Machine-learning estimates, not calculations

formula; symmetry; case; functional; remark; result
4H-SiC; P6_3mc; Mg_C–Cl_Si pair; ML-estimated DFT-HSE06; shallow levels aren't counted; (-1/0) charge transition level above the VBM 2.29 eV
monoclinic HfO2; P2_1/c; O_i–La_Hf pair; ML-predicted DFT-HSE06; shallow levels aren't counted; (-1/0) charge transition level above the VBM 1.26 eV
monoclinic ZrO2; P21/c; Na on Zr's site next to Sc on Zr's site; ML-estimated DFT-HSE06; shallow levels aren't counted; (-4/-2) charge transition level above the VBM 1.97 eV
α-Al2O3; -; N_O–I_O pair; ML-predicted DFT-HSE06; shallow levels aren't counted; (+4/+5) charge transition level above the VBM 0.04 eV
hexagonal GaN; -; Va_N–Mg_Ga pair; estimated DFT-HSE06; shallow levels aren't counted; (0/+2) charge transition level above the VBM 0.77 eV